TaSn2/InAlP2(001) contact by ML-DFT (r2SCAN) → specific interface energy γi 0.78 J m⁻²
Ta2Si/β-Ga2O3(100) contact by ML-DFT (r2SCAN) → specific interface energy γi 0.40 J m⁻²
PtSn4/Si(111) contact by ML-DFT (r2SCAN) → specific interface energy γi 0.58 J m⁻²
Ag/GaN(000-1) contact by ML-DFT (r2SCAN) → specific interface energy γi 1.67 J m⁻²